Source of all values: a machine-learned model estimating the named method's output, not calculations or measurements. Some random noise has been added.

We report the surrogate HSE06 total binding energy (energy released on assembling the neutral cluster from isolated neutral defects) for a vacancy decorated with two In and one Te on adjacent substitutional sites in diamond cubic Si as 6.0 eV.
[surrogate r²SCAN] The interface segregation energy (referenced to the dopant inside the semiconductor, negative if the best interface site attracts it) for substitutional tin at the Si (110) face beneath a layer of NiP (remark: an idealized interface) is about -0.9 eV.
For the interfacial segregation energy of an interstitial fluorine atom where Pt meets Ge (111) (remark: an idealized interface), surrogate r²SCAN yields about -0.44 eV.
Q: What is the surrogate r2SCAN+rVV10 work of adhesion (energy per area to part the interface into relaxed surfaces, leaving the impurity where the energy is lower) for Re (0001) on rutile-structured TiO2 (101) with 7.0e14 atoms/cm² of hydrogen trapped beneath the film (remark: this method failed a lab check: a work of adhesion's change between two substrates)? A: about 1.35 J/m².
As for the MgPV complex in Ge, the total complex binding energy (summed formation energies of the neutral constituents minus that of the neutral cluster) with surrogate HSE06 comes out at 3.6 eV.
